Estimated by a model fitted to DFT

cubic ZnS (100) covered by ZnSiAs2 (100) by ML-estimated r2SCAN+rVV10 → work of separation (WoS) 0.6 J/m²